Machine-learning estimates, not calculations

{"compound": "4H-silicon carbide", "space_group": "No. 186", "system": "vanadium substituting for silicon complexed with a silicon self-interstitial", "method": "ML-HSE06", "binding energy E_b (Fermi energy at the valence band edge, > 0 is attractive) [eV]": 0.58}
{"compound": "polar orthorhombic HfO2", "system": "La on the Hf sublattice as a nearest neighbour of the Ba-on-Hf substitution", "method": "surrogate HSE06", "fixed-charge binding energy (q = -3) [eV]": -0.08}